Machine-learning estimates, not calculations

alpha-GaN, Cd-on-Ga substitution and one Ba atom in place of a host Ga atom on neighbouring sites / surrogate HSE06 / association energy for Ba_Ga(+1) + Cd_Ga(-1) → Ba_Ga–Cd_Ga(0): 0.69 eV
bixbyite In2O3, Ga in place of one In atom next to Mn at an In site / ML-estimated HSE06 / binding energy (attraction positive) for Ga_In(0) + Mn_In(+2) → Ga_In–Mn_In(+2): 0.1 eV
wurtzite AlN, As occupying one N site with one Hf atom in place of a host Al atom as its nearest neighbour / surrogate HSE06 / defect-pair binding energy for As_N(0) + Hf_Al(0) → As_N–Hf_Al(0): 0.42 eV
β-Ga2O3 (space group C2/m), extra, interstitial Mn atom beside a Li atom occupying a Ga site / surrogate HSE06 / Fermi-level-dependent binding energy at mid-gap: 2.86 eV
monoclinic HfO2 (space group P21/c), Si_Hf-Hf_i complex / ML-HSE06 / neutral complex dissociation energy: 2.98 eV
germanium, vacancy of Ge next to interstitial C / ML-HSE06 / binding energy of the complex formed via v_Ge(-2) + C_i(0) → v_Ge–C_i(-2): 2.38 eV